Estimated by a model fitted to DFT

* sapphire (Al$_2$O$_3$), $\mathrm{F_{O}}$-$\mathrm{S_{O}}$: ML-HSE (remark: shallow levels aren't counted) trap level E$_t$ − E$_v$ (1+/1-) 7.26 eV
* low quartz (SiO$_2$), $\mathrm{v_{O}}$-$\mathrm{Na_{i}}$: surrogate HSE pairing energy (neutral pair from neutral constituents, energy released on pairing) 1.35 eV